Surrogate-model predictions

With ML-estimated r2SCAN+rVV10, we obtain for La (111) bonded to TiSi2 (010) (C49 structure) (remark: this method has passed no lab check, and failed one on pairs that react) a W_sep of 2.7 J/m2. Calculations on cubic CoSi (100) grown on tetragonal Mo5Ge3 (100) with ML-estimated r2SCAN+rVV10 yield a W_sep of 2.72 J/m2.